- Cr2 Pd6 Pt29 Zn14 Zr21 (Amm2, no. 38): ML-DFT-r2SCAN bulk modulus 178 GPa
- Ga2 Hf1 N1 (P4_2/mnm, no. 136): ML-DFT-r2SCAN modulus of rigidity (G) 48 GPa
- Sc6AlMoRu4 (I4/mmm): ML-DFT-PBEsol ρ(300 K) 20 μΩ-cm
- Ru7 Sb6 Yb4 (Im-3m, no. 229): ML-DFT-r2SCAN heat of formation -0.6 eV/atom